Machine-learning estimates, not calculations

{"compound": "monoclinic HfO2", "space_group": "P21/c", "system": "Ca on Hf's site next to Ca on Hf's site", "method": "estimated HSE06", "remark": "shallow levels aren't counted", "transition level ε(1-/0) measured from the VBM [eV]": 1.07}
{"compound": "zinc blende ZnSe", "system": "W_i migration, 2+ charge state", "method": "ML-estimated r²SCAN", "migration barrier [eV]": 1.11}
{"compound": "α-Al2O3", "system": "F_i–Ca_Al pair", "method": "ML-estimated HSE06", "remark": "shallow levels aren't counted", "transition level ε(1-/0) measured down from the CBM [eV]": 6.62}
{"compound": "HfZrO4", "space_group": "Pc", "system": "Be on Zr's site next to Mg on Zr's site, an ordered alloy", "method": "ML-predicted HSE06", "remark": "shallow levels aren't counted", "transition level ε(0/1+) measured from the VBM [eV]": 0.69}
{"compound": "3C-SiC", "space_group": "F-43m", "system": "Si_C–Ge_Si pair", "method": "ML-predicted HSE06", "E_bind ((Ge_Si–Si_C)^{•} from Ge_Si^{×} + Si_C^{•}, energy cost of separating the pair) [eV]": 0.12}
{"compound": "diamond-cubic Ge", "space_group": "Fd-3m", "system": "Te_Ge–P_Ge pair", "method": "surrogate HSE06", "E_bind ((P_Ge–Te_Ge)^{••} from P_Ge^{•} + Te_Ge^{••} + e⁻, energy cost of separating the pair) [eV]": -0.26}
{"compound": "zinc blende GaAs", "space_group": "F-43m", "system": "K_i–Ti_Ga pair", "method": "ML-HSE06", "remark": "shallow levels aren't counted", "transition level ε(1+/2+) measured from the VBM [eV]": 0.36}
{"compound": "bixbyite In2O3", "system": "F_i–Be_In pair", "method": "estimated HSE06", "E_bind ((Be_In–F_i)′ from Be_In^{×} + F_i′, energy cost of separating the pair) [eV]": 0.58}
{"compound": "zinc blende CdTe", "space_group": "F-43m", "system": "Hf_Cd–Cl_Te pair", "method": "ML-HSE06", "E_bind (Fermi level in the middle of the gap, energy cost of separating the pair) [eV]": -0.61}
{"compound": "monoclinic ZrO2", "system": "Bi_i migration, 5+ charge state", "method": "ML-predicted r²SCAN", "migration barrier [eV]": 2.39}
{"compound": "alpha-quartz GeO2", "system": "Ta_Ge–Al_Ge pair", "method": "ML-estimated HSE06", "E_bind ((Al_Ge–Ta_Ge)^{•} from Al_Ge^{×} + Ta_Ge^{•}, energy cost of separating the pair) [eV]": 0.26}
{"compound": "wurtzite AlN", "space_group": "P63mc", "system": "Ag on Al's site next to Ti on Al's site", "method": "surrogate HSE06", "remark": "shallow levels aren't counted", "transition level ε(0/1+) measured from the VBM [eV]": 0.7}
{"compound": "wurtzite GaN", "space_group": "P63mc", "system": "interstitial O next to interstitial vanadium (V, which isn't a vacancy)", "method": "surrogate HSE06", "E_bind ((O_i–vanadium_i)^{×} from O_i^{×} + vanadium_i^{×}, energy cost of separating the pair) [eV]": 2.47}
{"compound": "Si-I", "system": "Zn_Si–Pd_Si pair", "method": "estimated HSE06", "E_bind (Fermi level at the conduction band minimum, energy cost of separating the pair) [eV]": 0.55}
{"compound": "zinc blende GaSb", "system": "Br_i migration, 1+ charge state", "method": "surrogate r²SCAN", "migration barrier [eV]": 0.97}
{"compound": "α-quartz SiO2", "space_group": "P3221", "system": "F_i–Si_O pair", "method": "ML-HSE06", "remark": "shallow levels aren't counted", "transition level ε(1-/0) measured from the VBM [eV]": 4.34}
{"compound": "garnet Y3Al5O12", "system": "Re_i migration, 2+ charge state", "method": "estimated r²SCAN", "migration barrier [eV]": 1.38}
{"compound": "cubic CaF2", "system": "Mn_i–Y_Ca pair", "method": "ML-estimated HSE06", "remark": "shallow levels aren't counted", "transition level ε(1+/2+) measured from the VBM [eV]": 5.73}
{"compound": "HfSiO4", "space_group": "I41/amd", "system": "W on Si's site next to a vacancy of Si", "method": "ML-estimated HSE06", "E_bind (neutral defects, energy cost of separating the pair) [eV]": 3.82}
{"compound": "C", "space_group": "Fd-3m", "system": "O on C's site next to interstitial Be", "method": "ML-HSE06", "E_bind ((O_C–Be_i)^{••} from O_C^{•} + Be_i^{•}, energy cost of separating the pair) [eV]": 0.72}
{"compound": "BN", "space_group": "F-43m", "system": "C_i–W_B pair", "method": "estimated HSE06", "E_bind (Fermi level at the conduction band minimum, energy cost of separating the pair) [eV]": 2.29}
{"compound": "InGaZnO4", "space_group": "P2/m", "system": "F on O's site next to interstitial Mn, an ordered alloy", "method": "estimated HSE06", "E_bind ((F_O–Mn_i)^{•••} from F_O^{•} + Mn_i^{••}, energy cost of separating the pair) [eV]": -0.83}
{"compound": "2H-MoS2", "space_group": "P63/mmc", "system": "Ti_Mo–Ga_Mo pair", "method": "surrogate HSE06", "E_bind ((Ga_Mo–Ti_Mo)′′′ from Ga_Mo′′ + Ti_Mo′, energy cost of separating the pair) [eV]": -0.41}
{"compound": "zinc-blende SiGe", "space_group": "F-43m", "system": "Se on Si's site next to interstitial F, an ordered alloy", "method": "ML-predicted HSE06", "E_bind (neutral defects, energy cost of separating the pair) [eV]": 1.32}
{"compound": "anatase TiO2", "system": "O_i–Re_Ti pair", "method": "ML-HSE06", "E_bind (Fermi level at the host's own trapped hole's level, energy cost of separating the pair) [eV]": -1.03}
{"compound": "beta-Ga2O3", "space_group": "C2/m", "system": "H_i–Nb_Ga pair", "method": "ML-estimated HSE06", "remark": "shallow levels aren't counted", "transition level ε(2+/3+) measured from the VBM [eV]": 2.5}
{"compound": "zinc blende InP", "system": "Pt_i migration, 2+ charge state", "method": "ML-predicted HSE06", "migration barrier [eV]": 1.1}
{"compound": "wurtzite ZnO", "system": "Ta_Zn–Se_O pair", "method": "ML-predicted HSE06", "E_bind ((Se_O–Ta_Zn)^{•••} from Se_O^{×} + Ta_Zn^{•••}, energy cost of separating the pair) [eV]": -0.03}
{"compound": "LiTaO3", "space_group": "R3c", "system": "Hf migration by the interstitial mechanism, rhombohedral, charge +4", "method": "ML-r²SCAN", "migration barrier [eV]": 3.47}
{"compound": "beta-Si3N4", "space_group": "P63/m", "system": "Te_N–Ge_Si pair", "method": "ML-HSE06", "remark": "shallow levels aren't counted", "transition level ε(3-/2-) measured from the VBM [eV]": 5.64}
{"compound": "rutile SnO2", "system": "N_i migration, 3- charge state", "method": "estimated HSE06", "migration barrier [eV]": 1.41}